{"formula": "amorphous Te46Al27Ta27 oxide", "xc": "ML-r2SCAN+rVV10", "remark": "a learned potential made the glass", "mass per unit volume [g/cc]": 5.61}
{"formula": "Cu2ZnSiS4", "sg": "Pc", "case": "silicon vacancy (V_Si)", "xc": "ML-r2SCAN with HSE06 band edges", "remark": "further charges may be stable", "charge-state transition level (0/-1) referenced to the VBM [eV]": 0.92}
{"formula": "GdBiO3", "sg": "Pnma", "case": "at T = 300 K", "xc": "ML-r2SCAN+U", "lattice contribution to thermal conductivity in the isotopically pure limit [W/(m·K)]": 3.9}
{"formula": "In2RuMoSe6", "sg": "R-3m", "case": "neutral selenium vacancy (V_Se), under selenium-rich conditions", "xc": "ML-r2SCAN+rVV10", "ΔEf [eV]": 2.03}
{"formula": "amorphous Co21Mn34Nb22Ta23", "xc": "ML-r2SCAN meta-GGA", "remark": "a learned potential made the glass", "mass per unit volume [g/cc]": 10.38}
{"formula": "C18H12BrN5O", "sg": "P-1", "case": "neutral oxygen vacancy (V_O), under oxygen-rich conditions", "xc": "ML-r2SCAN meta-GGA", "ΔEf [eV]": 2.98}
{"formula": "Ce3O3N2", "sg": "Cmcm", "case": "yttrium on the cerium site (Y_Ce)", "xc": "an ML model of the study of a defect (r2SCAN, against HSE06's band edges)", "remark": "further charges may be stable", "formation energy of the defect with the Fermi level at mid-gap, under growth conditions that favour it [eV]": 0.90}
{"formula": "Ti3Sr on a-HfSiO4", "xc": "ML-r2SCAN meta-GGA", "remark": "a learned potential made the glass; this method failed a lab check", "Φm,eff [eV]": 3.61}